Surrogate-model predictions

[ML-HSE06] silicon, Al_Si-Cl_i complex: binding energy, neutral complex from neutral partners = 2.07 eV
[ML-HSE06] monoclinic HfO2 (space group P21/c), interstitial Cu next to interstitial H: binding energy for all-neutral constituents = 3.17 eV
[ML-estimated HSE06] α-quartz SiO2, complex of an extra, interstitial carbon atom and a fluorine interstitial: binding energy for all-neutral constituents = 3.85 eV
[ML-predicted HSE06] monoclinic ZrO2, nearest-neighbor pair of a Co_i interstitial and sulfur substituting for oxygen: binding energy (positive if they attract) (S_O(0) + Co_i(+2) → S_O–Co_i(+2)) = 0.31 eV